Values estimated by a neural network (not simulated directly).

- crystalline Cd₃MoC₄/amorphous HfO₂ stack: ML-DFT-r2SCAN (remark: a learned potential made the glass; this method failed a lab check) metal gate effective work function 3.95 eV
- largely disordered MoTl/amorphous ZrO₂ stack: ML-DFT-r2SCAN (remark: a learned potential made the glass; this method failed a lab check) metal gate effective work function 3.96 eV
- crystalline TaRuC₂/amorphous HfO₂ stack, with 2 interfacial O atoms per nm²: ML-DFT-r2SCAN (remark: a learned potential made the glass; this method failed a lab check) metal gate effective work function 5.07 eV
- largely disordered Sr3Ir on amorphous Al2O3: ML-DFT-r2SCAN (remark: a learned potential made the glass; this method failed a lab check) metal gate effective work function 3.15 eV
- largely disordered Ir₃La/amorphous ZrO₂ stack: ML-DFT-r2SCAN (remark: a learned potential made the glass; this method failed a lab check) metal gate effective work function 3.97 eV
- crystalline Nb₃YN₄/amorphous HfSiO₄ stack, with 7 interfacial O atoms per nm²: ML-DFT-r2SCAN (remark: a learned potential made the glass; this method failed a lab check) metal gate effective work function 5.01 eV
- largely disordered Be₃W/amorphous HfO₂ stack, with 2 interfacial O atoms per nm²: ML-DFT-r2SCAN (remark: a learned potential made the glass; this method failed a lab check) metal gate effective work function 3.86 eV
- largely disordered CaHf/amorphous HfO₂ stack: ML-DFT-r2SCAN (remark: a learned potential made the glass; this method failed a lab check) metal gate effective work function 3.33 eV
- crystalline Al3Pb on amorphous HfSiO4: ML-DFT-r2SCAN (remark: a learned potential made the glass; this method failed a lab check) metal gate effective work function 3.97 eV
- crystalline CrMo/amorphous Al₂O₃ stack: ML-DFT-r2SCAN (remark: a learned potential made the glass; this method failed a lab check) metal gate effective work function 4.13 eV
- crystalline Cu3ZrN4 on amorphous ZrO2 with 4.5 O/nm² between them: ML-DFT-r2SCAN (remark: a learned potential made the glass; this method failed a lab check) metal gate effective work function 4.47 eV
- Al₃Cu/amorphous SiO₂ stack: ML-DFT-r2SCAN (remark: a learned potential made the glass; this method failed a lab check) metal gate effective work function 3.92 eV
- crystalline Nb3AgN4 on amorphous HfO2: ML-DFT-r2SCAN (remark: a learned potential made the glass; this method failed a lab check) metal gate effective work function 4.03 eV
- crystalline Zn₃Al/amorphous HfSiO₄ stack, with 7 interfacial O atoms per nm²: ML-DFT-r2SCAN (remark: a learned potential made the glass; this method failed a lab check) metal gate effective work function 4.45 eV
- largely disordered Zr₃Tc/amorphous HfO₂ stack, with 4.5 interfacial O atoms per nm²: ML-DFT-r2SCAN (remark: a learned potential made the glass; this method failed a lab check) metal gate effective work function 3.55 eV
- CdRu on amorphous HfO2: ML-DFT-r2SCAN (remark: a learned potential made the glass; this method failed a lab check) metal gate effective work function 3.80 eV
- crystalline NbYN₂/amorphous HfSiO₄ stack: ML-DFT-r2SCAN (remark: a learned potential made the glass; this method failed a lab check) metal gate effective work function 3.73 eV
- Pb3Mg on amorphous HfSiO4: ML-DFT-r2SCAN (remark: a learned potential made the glass; this method failed a lab check) metal gate effective work function 3.91 eV
- MnNb/amorphous SiO₂ stack: ML-DFT-r2SCAN (remark: a learned potential made the glass; this method failed a lab check) metal gate effective work function 3.98 eV
- AgSr/amorphous Al₂O₃ stack: ML-DFT-r2SCAN (remark: a learned potential made the glass; this method failed a lab check) metal gate effective work function 3.28 eV
- CrMn/amorphous ZrO₂ stack: ML-DFT-r2SCAN (remark: a learned potential made the glass; this method failed a lab check) metal gate effective work function 4.15 eV
- Y₃Ti/amorphous SiO₂ stack: ML-DFT-r2SCAN (remark: a learned potential made the glass; this method failed a lab check) metal gate effective work function 3.21 eV
- Pb₃Ni/amorphous SiO₂ stack: ML-DFT-r2SCAN (remark: a learned potential made the glass; this method failed a lab check) metal gate effective work function 3.95 eV
- Zr₃W/amorphous ZrO₂ stack: ML-DFT-r2SCAN (remark: a learned potential made the glass; this method failed a lab check) metal gate effective work function 3.71 eV